A fitted model's guesses for real and hypothetical materials (not simulated directly):

ML-r2SCAN with HSE06's shift run on a-Si0.76Y0.19Al0.05O0.81N0.72 (remark: a learned potential made the glass; this method failed a lab check) finished: n (λ = 633 nm) = 1.861